Compound	Method	Remark	ΔE<sub>c</sub> (LaAl<sub>0.5</sub>Sc<sub>0.5</sub>O<sub>3</sub> relative to Ca<sub>0.5</sub>Pb<sub>0.5</sub>TiO<sub>3</sub>) [eV]
Pb<sub>0.5</sub>Ca<sub>0.5</sub>TiO<sub>3</sub>/LaSc<sub>0.5</sub>Al<sub>0.5</sub>O<sub>3</sub> heterostructure, strained to NdGaO<sub>3</sub> (001)	an ML model of a dielectric-dependent hybrid with spin–orbit coupling	this method failed a lab check	2.7